At the ML-r2SCAN level, PtNbTi2 (Ama2) shows a plasma frequency of 3.18 eV.
At the ML-r2SCAN, from the Fermi surface level, SrNiAuP (P63/mcm) shows a mean plasma frequency of 4.51 eV.
According to ML-r2SCAN, ZnRu3 (P-6m2) has a plasma frequency of 6.25 eV.
At the ML-r2SCAN level, SnAgCaSr (F-43m) shows a plasma frequency of 3.97 eV.